Please note that all values here are machine-learned estimates of the indicated method's results, not actual calculations or measurements. Some random noise has been added.

With exchange and correlation described by ML-DFT (r2SCAN), the solute segregation energy (energy with the dopant at its preferred interface site less that with it in the semiconductor) for interstitial C at the boundary between Si(100) and a film of ZrW2 (remark: an idealized interface) is about -2.4 eV.
Modelling the interface between In(101) and TiSi-terminated Ti5Si3(10-11) (Mn5Si3 type) containing 1.1e15 atoms/cm² of Mg (remark: not checked against measurements) with ML-DFT (r2SCAN), one finds that the relaxed separation work (lower of the values for leaving the impurity on the film or on the substrate) is 1.28 J/m2.
Entry for vanadium on Ge's site next to interstitial Zr in diamond-cubic Ge (Fd-3m): ML-hybrid DFT (HSE06) binding energy (positive if they attract) (between neutral defects) = 2.1 eV.
For Zn occupying one Ge site at the interface of Au (fcc) on Ge(100) (remark: an idealized interface), the interface segregation energy (lowest-energy interface site minus semiconductor bulk site) at the ML-DFT (r2SCAN) level of theory is -0.1 eV.
Question: For Cd on the Hf site next to a vanadium interstitial defect in m-hafnium oxide, what is the pairing energy (positive = bound) for neutral pair from neutral constituents in ML-hybrid DFT (HSE06)? Answer: 6.20 eV.
In the ML-DFT (r2SCAN) description of an interface between Sb and Si(100) containing substitutional As (remark: an idealized interface), the segregation energy is -0.5 eV.
If ML-hybrid DFT (HSE06) is used for a defect pair of beryllium on a lattice site and a hafnium interstitial defect in α-germanium, the resulting binding energy (positive if they attract) (between neutral defects) is about 2.18 eV.
The ML-DFT (r2SCAN) number for the dopant segregation energy (positive if the dopant prefers the semiconductor interior to every interface site) of Co at an interstitial site at the boundary between Si(100) and a film of Y5Sn3 (remark: an idealized interface) is -1.6 eV.
In the ML-hybrid DFT (HSE06) description of a nearest-neighbor Taᵢ–Fᵢ pair in 4H-SiC (P6₃mc, #186), the binding energy (positive if they attract) (between neutral defects) is 2.96 eV.
